A fitted model's guesses for materials that may not exist (not calculations).

Compound & Symmetry & Case & Theory & Remark & Result \\
\hline
a-Nd$_{0.6}$Hf$_{0.4}$O$_{1.7}$/tungsten diselenide monolayer & - & - & ML-r²SCAN with hybrid band edges & a learned potential made the glass; this method failed a lab check; 4f levels left out & electron barrier 2.7 eV \\
tristrontium phosphate & P2$_{1}$/c & - & ML-DFT-r2SCAN & - & hole mass 11 m_e \\
C11H15LaO10 & P-1 & - & ML-DFT-r2SCAN & - & bulk modulus 24 GPa \\
glassy Si$_{47}$As$_{31}$Se$_{22}$ (at.%) & - & - & ML-r²SCAN+rVV10 & a learned potential made the glass & Young's modulus 45 GPa \\
amorphous Zn14S45Se41 & - & - & ML-r²SCAN with HSE06's shift & a learned potential made the glass; this method failed a lab check & estimated Tauc gap 1.6 eV \\
LiYTe$_{2}$ & P3m1 & temperature: 300 & ML-DFT-r2SCAN & - & mean lattice thermal conductivity with one isotope of each element at 300 K by the Boltzmann equation in r2SCAN 5 W/(m K) \\
BeCdSe$_{2}$ & Pna2$_{1}$ & - & ML-DFT-HSE06 & - & electronic permittivity 5.9 \\
P213 OsSi(100) on P42/mnm SnO2(110) & - & - & ML-r²SCAN+rVV10 with HSE06 band edges & - & valence offset (film less substrate) 3.0 eV \\
I$_{2}$H$_{10}$MgBr$_{4}$N$_{2}$ & P2$_{1}$/c & (100) facet, from the bulk band edges & ML-r²SCAN+rVV10 & - & ionization potential 6.6 eV \\
Cu$_{2}$MoTcGe$_{2}$ & P-3m1 & - & ML-DFT-HSE06 & - & estimated band gap 0.0 eV \\
thallium (10-10)–phosphorene monolayer interface & - & - & ML-r²SCAN+rVV10 with HSE06 band edges & this method failed a lab check & electron barrier 0.3 eV \\
orthorhombic CaNb$_{2}$O$_{4}$ (100)/cubic boron nitride (110) junction & - & - & ML-r²SCAN+rVV10 & this method failed a lab check & work of separation 0.8 J/m² \\
Pb$_{3}$Zn on a-HfO$_{2}$, with 4.5 O/nm² at the interface & - & - & ML-DFT-r2SCAN & a learned potential made the glass & unrelaxed work of separation 2.5 J/m² \\
Hf$_{2}$Y$_{2}$C$_{3}$ & C2/m & (100) facet & ML-DFT-r2SCAN & - & work function 4.2 eV \\
a-V$_{0.6}$Sc$_{0.4}$O$_{2.1}$/gallium nitride & - & - & ML-r²SCAN with hybrid band edges & a learned potential made the glass; this method failed a lab check & electron barrier 0.9 eV \\
OsGdSr$_{2}$O$_{6}$ & P2$_{1}$/c & - & ML-DFT-r2SCAN & - & estimated band gap 0.9 eV \\
ScHf$_{2}$YC$_{2}$N$_{2}$ & Cm & - & ML-DFT-r2SCAN & - & resistivity at 300 K 32 μΩ cm \\
amorphous Ta17S48Se25Te10 & - & - & ML-r²SCAN+rVV10 & a learned potential made the glass & density 4.7 g/cm³ \\
rhombohedral AlCl2F & #146 & - & ML-r²SCAN+rVV10 & - & hole mass 3.1 m_e \\
junction between strontium stannate and lanthanum scandate, strained to AgNbO$_{3}$ (001) & - & - & an ML model of a dielectric-dependent hybrid+SOC & this method failed a lab check & hole barrier from the first layer into the second -0.8 eV \\
RbInHg2Te3S10 & P21/c & (011) surface & ML-r²SCAN+rVV10 & - & ionization potential 5.3 eV \\
Cd$_{2}$V$_{6}$Ca$_{3}$O$_{20}$ & I4$_{1}$22 & - & ML-r²SCAN+rVV10 & - & energy of formation -2.7 eV per atom \\
CeZr$_{3}$CrSi$_{2}$Ni$_{13}$ & Pm-3m & - & ML-DFT-r2SCAN & - & plasma frequency 2.0 eV \\
Mn2Ga6P & P4/mmm & neutral Mn vacancy, Mn-rich & ML-r²SCAN+rVV10 & - & defect formation energy 0.9 eV \\